The ML-estimated polycrystalline Young's modulus associated with Yb2Zr3 (space group P63/mmc) is 54 GPa.
The ML-estimated polycrystalline Young's modulus associated with Ti3Si0.51Ge0.49C2 is 260 GPa.
The ML-estimated polycrystalline Young's modulus associated with Rh0.94Pt0.06 is 411 GPa.